Machine-learning estimates, not calculations

| Formula | Symmetry | System | Theory | Result |
|---|---|---|---|---|
| beta-Ga2O3 | C2/m | S on O's site next to interstitial Cl | ML-estimated HSE06 hybrid DFT | complex binding energy (S_{O}^•••• + Cl_{i}^• ⇌ (S_{O}–Cl_{i})^•••••, positive means attraction) -0.62 eV |
| 4H-SiC | P63mc | Sc on C's site next to interstitial O | ML-HSE06 hybrid DFT | complex binding energy (neutral pair from neutral constituents, positive means attraction) 1.56 eV |
| molybdenite (MoS2) | P6_3/mmc | Ge substituting for Mo paired with interstitial vanadium | estimated HSE06 hybrid DFT | complex binding energy (Ge_{Mo}′′ + vanadium_{i}^•• ⇌ (Ge_{Mo}–vanadium_{i})^×, positive means attraction) 2.14 eV |
| alpha-quartz GeO2 | P3121 | N on O's site next to Ti on Ge's site | surrogate HSE06 hybrid DFT | complex binding energy (N_{O}^• + Ti_{Ge}^× ⇌ (N_{O}–Ti_{Ge})^•, positive means attraction) 0.07 eV |
| monoclinic HfO2 | P2_1/c | Lu substituting for Hf paired with P substituting for Hf | surrogate HSE06 hybrid DFT | complex binding energy (Fermi level in the middle of the gap, positive means attraction) 0.53 eV |
| GaN | - | Br substituting for N paired with Cl substituting for N | surrogate HSE06 hybrid DFT | complex binding energy (neutral pair from neutral constituents, positive means attraction) 0.15 eV |
| 2H-WS2 | - | Be substituting for W paired with Mo substituting for W | ML-predicted HSE06 hybrid DFT | complex binding energy (Fermi level at the conduction band minimum, positive means attraction) -0.16 eV |
| GaP | - | P vacancy paired with interstitial C | surrogate HSE06 hybrid DFT | complex binding energy (V_{P}′ + C_{i}′ ⇌ (V_{P}–C_{i})′′, positive means attraction) 2.03 eV |
| α-SnO | - | C substituting for O paired with K substituting for Sn | estimated HSE06 hybrid DFT | complex binding energy (C_{O}^•••• + K_{Sn}′ ⇌ (C_{O}–K_{Sn})^•••, positive means attraction) 1.64 eV |
| diamond-cubic Ge | Fd-3m | Bi on Ge's site next to Te on Ge's site | surrogate HSE06 hybrid DFT | complex binding energy (neutral pair from neutral constituents, positive means attraction) 0.33 eV |
| sinoite (Si2N2O) | - | Hf substituting for Si paired with a N vacancy | ML-HSE06 hybrid DFT | complex binding energy (neutral pair from neutral constituents, positive means attraction) 1.33 eV |
| HfZrO4 | Pc | Ta on Zr's site next to a vacancy of O, an ordered alloy | ML-predicted HSE06 hybrid DFT | complex binding energy (Ta_{Zr}^× + V_{O}′ ⇌ (Ta_{Zr}–V_{O})′, positive means attraction) 0.84 eV |
| sapphire (Al2O3) | - | Y substituting for Al paired with interstitial N | ML-predicted HSE06 hybrid DFT | complex binding energy (neutral pair from neutral constituents, positive means attraction) 0.31 eV |
| tetragonal HfSiO4 | I4_1/amd | C substituting for Hf paired with Mg substituting for Hf | ML-HSE06 hybrid DFT | complex binding energy (Fermi level at the conduction band minimum, positive means attraction) -1.95 eV |
| diamond cubic Si | Fd-3m | In on Si's site next to Pd on Si's site | ML-estimated HSE06 hybrid DFT | complex binding energy (In_{Si}′ + Pd_{Si}^× ⇌ (In_{Si}–Pd_{Si})′, positive means attraction) 0.59 eV |
| low quartz (SiO2) | - | Zn substituting for Si paired with an O vacancy | ML-estimated HSE06 hybrid DFT | complex binding energy (Zn_{Si}′ + V_{O}^× ⇌ (Zn_{Si}–V_{O})′, positive means attraction) 3.25 eV |
| beta-Si3N4 | P6_3/m | N-on-Si antisite paired with interstitial H | surrogate HSE06 hybrid DFT | complex binding energy (N_{Si}′ + H_{i}^• ⇌ (N_{Si}–H_{i})^×, positive means attraction) 2.92 eV |
| zircon-type ZrSiO4 | - | In substituting for Zr paired with Y substituting for Si | surrogate HSE06 hybrid DFT | complex binding energy (neutral pair from neutral constituents, positive means attraction) 0.89 eV |
| CuAu-I ordered In0.5Ga0.5As | P-4m2 | As-on-In antisite paired with Y substituting for Ga, compositionally ordered alloy | surrogate HSE06 hybrid DFT | complex binding energy (As_{In}^•• + Y_{Ga}^× ⇌ (As_{In}–Y_{Ga})^••, positive means attraction) 0.27 eV |
| anatase TiO2 | - | Si substituting for O paired with interstitial Fe | ML-HSE06 hybrid DFT | complex binding energy (Fermi level at the conduction band minimum, positive means attraction) 0.62 eV |
| wurtzite AlN | P63mc | Ga on N's site next to interstitial Mn | ML-estimated HSE06 hybrid DFT | complex binding energy (Ga_{N}^× + Mn_{i}^• ⇌ (Ga_{N}–Mn_{i})^•, positive means attraction) 1.66 eV |
| InP | - | Be substituting for In paired with Sc substituting for In | ML-HSE06 hybrid DFT | complex binding energy (Be_{In}′ + Sc_{In}^× ⇌ (Be_{In}–Sc_{In})′, positive means attraction) -0.01 eV |
| tetragonal SrTiO3 | I4/mcm | Fe substituting for Ti paired with Nb substituting for Ti | estimated HSE06 hybrid DFT | complex binding energy (Fermi level at the host's own trapped hole's level, positive means attraction) -0.01 eV |
| monoclinic ZrO2 | P21/c | C on O's site next to In on Zr's site | surrogate HSE06 hybrid DFT | complex binding energy (C_{O}′′ + In_{Zr}′ ⇌ (C_{O}–In_{Zr})′′′, positive means attraction) -0.18 eV |
| zinc-blende SiGe | F-43m | P on Ge's site next to Zn on Si's site, an ordered alloy | ML-predicted HSE06 hybrid DFT | complex binding energy (P_{Ge}^• + Zn_{Si}′′ ⇌ (P_{Ge}–Zn_{Si})′, positive means attraction) 1.17 eV |
| ZnTe | F-43m | Mn on Zn's site next to Si on Zn's site | ML-estimated HSE06 hybrid DFT | complex binding energy (Mn_{Zn}^× + Si_{Zn}^•• ⇌ (Mn_{Zn}–Si_{Zn})^••, positive means attraction) 0.18 eV |
| bixbyite In2O3 | Ia-3 | C substituting for In paired with interstitial N | surrogate HSE06 hybrid DFT | complex binding energy (C_{In}^•• + N_{i}^•• ⇌ (C_{In}–N_{i})^••••, positive means attraction) 1.41 eV |
| ZnO | - | B substituting for Zn paired with Br substituting for O | ML-predicted HSE06 hybrid DFT | complex binding energy (B_{Zn}^• + Br_{O}^• ⇌ (B_{Zn}–Br_{O})^••, positive means attraction) -0.16 eV |
| monoclinic InGaZnO4 | P2/m | Ba substituting for Zn paired with W substituting for Zn, compositionally ordered alloy | ML-predicted HSE06 hybrid DFT | complex binding energy (Ba_{Zn}^× + W_{Zn}^•• ⇌ (Ba_{Zn}–W_{Zn})^••, positive means attraction) 0.03 eV |